These calculated values have been blurred a little, so none is exact

## wurtzite AlN, Fe_Al substitution
approximate HSE06 results
+1/0 thermodynamic level (from VBM): 0.51 eV

## monoclinic Ga2O3, Al on Ga's site next to Ca on Ga's site
approximate HSE06 results
transition level above valence band (+1/0): 0.89 eV

## theta-Al2O3, substitutional Mg on the Al sublattice beside F substituting for O
approximate HSE06 results
thermodynamic 0/-2 level above the valence band: 6.46 eV

## monoclinic HfO2, nearest-neighbour pair of one Ta atom in place of a host Hf atom and the La_Hf substitutional defect
approximate HSE06 results
transition level above valence band (0/-1): 4.84 eV

## wurtzite GaN, complex of substitutional C on the N sublattice and In at a Ga site
approximate HSE06 results
transition level above valence band (0/-1): 0.79 eV

## hexagonal La2O3, Si_La-O_i complex
approximate HSE06 results
thermodynamic charge transition level (+3/+2) from the valence band: 0.26 eV

## HfZrO4 (Pc), W on Hf's site next to a vacancy of Zr, an ordered alloy
approximate HSE06 results
remark: some electrons of W_Hf–v_Zr(-7) may be the host's own; W_Hf–v_Zr(-7) may not be converged; a level of W_Hf–v_Zr may be missing
-4/-7 level relative to the VBM: 5.88 eV

## 3C-SiC, complex of a B atom occupying a Si site and the C vacancy
approximate HSE06 results
remark: at or just beyond a band edge in HSE06
transition level for +1/0 relative to the VBM: 2.48 eV

## MgO (Fm-3m), Li_Mg-H_i pair
approximate HSE06 results
position of the 0/-2 level above the VBM: 6.19 eV